{"compound": "OsZn2", "space_group": "#180", "method": "ML-r²SCAN", "estimated band gap [eV]": 0.0}